Estimates, from a fitted model

For each compound: ML-estimated lattice constant c [ångströms]; ML-estimated Young modulus [GPa]; ML-estimated hardness [GPa]; ML-estimated thermal conductivity [W/(m K)]; ML-estimated Debye temperature [kelvin]
strontium iron gallium oxide SrFeGaO$_4$ (P6$_3$22, #182): 8.17 90 5.5 3.6 380
Sm$_{0.94}$Ge$_{0.85}$Bi$_{1.99}$Te$_{4.9}$Se$_{0.1}$ (P$\bar{3}$m1, #164): 21.80 50 0.87 0.58 160
CaW2P3O12 (R-3c): 15.38 120 8.6 4.3 440
YbPd$_2$Ga$_2$ intermetallic (I4/mmm, #139): 9.63 79 3.97 28 210
CoSe0.9S0.1 (P4/nmm): 7.21 74 3.34 3.9 250
sodium rhenium hydride Na$_2$ReH$_9$ (P$\bar{6}$2m, #189): 5.38 32 1.28 2.4 330
GeS$_{1.85}$Se$_{0.15}$ (P$\bar{3}$m1, #164): 8.46 32 1.86 3.3 220
Fe$_2$Cr intermetallic (P6$_3$/mmc, #194): 6.17 270 7.2 16 510
barium cobalt rhenium telluride Ba$_4$CoRe$_2$Te$_{12}$ (R$\bar{3}$m, #166): 12.35 39 1.66 0.60 150
YPd$_2$Si$_{1.5}$Ge$_{0.5}$ (I4/mmm, #139): 10.75 140 5.3 29 330
CeCuPd intermetallic (P$\bar{6}$2m, #189): 4.551 65 3.27 13 190
TbSnAg (P-6m2): 6.87 110 2.80 2.8 270
SP$_{0.7}$As$_{0.3}$ (P$\bar{6}$m2, #187): 6.84 19 0.77 2.2 190
NdScPO (P4/nmm, #129): 11.77 160 7.7 13 380
yttrium gadolinium lutetium carbide Y$_{0.8}$Gd$_{0.2}$LuC (R$\bar{3}$m, #166): 22.09 100 3.92 8 270
erbium chromium silicide Er$_2$CrSi$_2$ (P4$_2$/mnm, #136): 4.766 170 7.7 3.1 360